Properties predicted by machine learning for materials that may not exist (not simulated directly).

Task: estimate the ML-r2SCAN result for an amorphous SiO$_2$/HfO$_2$ stack with an oxide layer whose cations are 75% ytterbium and 25% molybdenum (remark: a learned potential made the glass; this method failed a lab check; the HfO2 is largely crystalline).
Answer: ΔV$_T$ -0.15 V